Ti2Nb5Mn [Pbam] by ML-r2SCAN meta-GGA -> formation energy per atom 0.03 eV atom⁻¹
LiF [Fm-3m], (100) surface, from the bulk band edges by ML-r2SCAN meta-GGA -> VBM depth below vacuum 8.18 eV
amorphous Sb0.6Ti0.4O2.3 on GaN by ML-r²SCAN with hybrid band edges (remark: a learned potential made the glass; this method failed a lab check) -> conduction-band offset ΔE_c (Sb0.6Ti0.4O2.3 minus GaN) 0.36 eV
Zn4GaIr2Rh [Pmmn] by ML-r2SCAN meta-GGA -> ω_p 4.98 eV
VFeSi [Pnma] by ML-r2SCAN meta-GGA (remark: without LO-TO splitting) -> highest Γ-point phonon frequency 439 cm^-1
Al0.4375Ga0.5625As/In0.5Al0.4375Ga0.0625As interface grown on In0.375Al0.625As(001) by ML-HSE06 + spin-orbit coupling (remark: this method failed a lab check) -> CBO (In0.5Al0.4375Ga0.0625As relative to Al0.4375Ga0.5625As) -0.26 eV
amorphous SiO2/HfO2 interface modified by an oxide layer of 75 at.% Nb and 25 at.% Zr on a cation basis by ML-r2SCAN meta-GGA (remark: a learned potential made the glass; this method failed a lab check; the HfO2 is largely crystalline) -> Vth change -0.163 V
Ti3InN(111)/KLaS2(0001), lattice match 2 by ML-r²SCAN+rVV10 with HSE06 band edges (remark: this method failed a lab check) -> electron injection barrier 3.07 eV
orthorhombic potassium thioantimonate(100) slab by ML-r2SCAN meta-GGA -> VBM depth below vacuum 5.22 eV
amorphous W63Ti37 by ML-r2SCAN meta-GGA (remark: a learned potential made the glass) -> gravimetric density 13.59 g/cm³
Tl2Ag2GeSe4 [P2/c] by ML-r2SCAN meta-GGA -> modulus of rigidity 8.8 GPa
In0.3125Ga0.6875As/AlAs0.25P0.75 on Ge(110) by ML-HSE06 + spin-orbit coupling (remark: this method failed a lab check) -> VBO (In0.3125Ga0.6875As relative to AlAs0.25P0.75) 0.99 eV
BeSe(100) covered by KH(100), lattice match 2 by ML-r²SCAN+rVV10 with HSE06 band edges -> VBO (KH relative to BeSe) -1.16 eV
AlZrBr7 [Pc] by ML-r²SCAN+rVV10 and HSE06 -> static dielectric constant ε_0 5.07
TmCaTa [Pnma] by ML-r2SCAN meta-GGA -> formation energy per atom 0.18 eV atom⁻¹
C10H11NTe [P-1], temperature: 300 by ML-r2SCAN meta-GGA -> isotopically pure average lattice thermal conductivity at room temperature (r2SCAN, BTE) 1.36 W m⁻¹ K⁻¹
Fm-3m MgO(100) on R-3 Y6WO12(11-20) by ML-r²SCAN+rVV10 (remark: this method failed a lab check) -> ideal work of separation (W_sep) 0.81 J m⁻²
In0.0625Al0.3125Ga0.625N/Al0.25Ga0.75N on Al0.1875Ga0.8125N(10−10) by ML-HSE06 + spin-orbit coupling (remark: this method failed a lab check) -> VBO (In0.0625Al0.3125Ga0.625N relative to Al0.25Ga0.75N) 0.03 eV
BiCrMn2O6 [Pmc2_1] by ML-r²SCAN+U+rVV10 -> formation energy per atom -1.93 eV atom⁻¹
LaSeF(0001) covered by YB2(10-10) by ML-r²SCAN+rVV10 (remark: this method failed a lab check) -> ideal work of separation (W_sep) 1.60 J m⁻²
Mg24CrGa7O48 [Cm] by ML-r²SCANh -> predicted band gap 2.09 eV
Tl(0001) on Ti-ended CaTiO3(010) (orthorhombic perovskite structure) by ML-r²SCAN+rVV10 (remark: this method failed a lab check) -> separation work 0.60 J m⁻²
Pd3Sn on ZnTe(110) by ML-r²SCAN with HSE06 band edges (remark: this method failed a lab check) -> electron injection barrier 1.18 eV
TaFe2(11-20) slab [P6_222] by ML-r²SCAN+rVV10 -> E_vac − E_F 4.17 eV
Li2Ga5Ag3Se10 [P1] by ML-r²SCAN+rVV10 -> modulus of rigidity 17.6 GPa
Ba2PbO4 (barium orthoplumbate) [Pbam] by an ML model of a calculation of effective masses (r²SCAN on HSE06's structure, without spin-orbit coupling) -> direction-averaged hole mass 2.84 m_e
lapieite (CuNiSbS3), Br_S by ML-DD-RSH-CAM (remark: further charges may be stable) -> E(0/-1) - E_VBM 1.19 eV
ordered In0.5Ga0.5P [R3m], Fe_Ga by ML-HSE06 hybrid DFT (remark: further charges may be stable) -> E(0/-1) - E_VBM 0.52 eV
amorphous LaScO3 on Si by ML-r²SCAN with hybrid band edges (remark: a learned potential made the glass; this method failed a lab check) -> conduction-band offset ΔE_c (LaScO3 minus Si) 1.79 eV
Gd on 3C-SiC(110) by ML-r²SCAN with HSE06 band edges (remark: this method failed a lab check; 4f levels left out) -> electron injection barrier 0.66 eV
LiZrIrGe [F-43m] by ML-r2SCAN meta-GGA -> m_h* 0.73 m_e
Ca5PdSe4 [I422] by ML-r²SCAN+rVV10 -> formation energy per atom -1.90 eV atom⁻¹